Neural-network predictions for real and hypothetical materials (not calculations):

Within ML-r2SCAN, orthorhombic Cd3RhLa (No. 62) is found to have an elastic constant C13 of 60 GPa.

triclinic Mo3P4O14 (No. 2) was studied in ML-r2SCAN+U, where its elastic constant C13 equals 49 GPa.

Within ML-r2SCAN, monoclinic CuGe2As3 (No. 9) is found to have an elastic constant C13 of 41 GPa.

Within ML-r2SCAN, monoclinic TlAlMn3Si2Se9 (No. 9) is found to have an elastic constant C13 of 18 GPa.

Within ML-r2SCAN+rVV10, BaCuAgRhF12 (P-1) is found to have an elastic constant C13 of 28 GPa.

Within ML-r2SCAN, hexagonal Hf3SeC2 (No. 194) is found to have an elastic constant C13 of 107 GPa.

orthorhombic Al2VRh (No. 69) was studied in ML-r2SCAN, where its elastic constant C13 equals 102 GPa.

MnRhPbS4 (Cm) was studied in ML-r2SCAN, where its elastic constant C13 equals 35 GPa.

Within ML-r2SCAN, tetragonal Rh4Mg5Si (No. 123) is found to have an elastic constant C13 of 80 GPa.

La2Ru2Mo3B4 (Fmmm) was studied in ML-r2SCAN, where its elastic constant C13 equals 125 GPa.

triclinic Ag3V4Mn2Sc4 (No. 2) was studied in ML-r2SCAN+U, where its elastic constant C13 equals 54 GPa.

Within ML-r2SCAN, tetragonal Mg3ZnAu4Ba2 (No. 115) is found to have an elastic constant C13 of 48 GPa.

Within ML-r2SCAN, monoclinic Pt4La8CaBa3S4 (No. 6) is found to have an elastic constant C13 of 30 GPa.

Within ML-r2SCAN+U, tetragonal Fe4LuRaO7 (No. 75) is found to have an elastic constant C13 of 91 GPa.

orthorhombic Ca5As2O2 (No. 69) was studied in ML-r2SCAN+rVV10, where its elastic constant C13 equals 34 GPa.

Within ML-r2SCAN, tetragonal CdBF5 (No. 85) is found to have an elastic constant C13 of 26 GPa.